Machine-learning estimates, not calculations

We ran surrogate HSE06 on the 1NN complex of the Na interstitial with an interstitial F atom in α-quartz SiO2 and found that its fixed-charge binding energy (q = -2) is -0.08 eV.

We ran ML-predicted r2SCAN on O(i) carrying total charge -2 in zinc-blende GaSb and found that its migration barrier is 1.69 eV.

We ran surrogate HSE06 on a V_Ga vacancy paired with a vacant Ga site in hexagonal GaN (remark: shallow levels aren't counted) and found that its -2/-3 level, VBM-referenced is 2.5 eV.

When Mn interstitial with charge +4 in SnO2 (space group P42/mnm) (rutile) is calculated with surrogate r2SCAN, the diffusion barrier is 1.04 eV.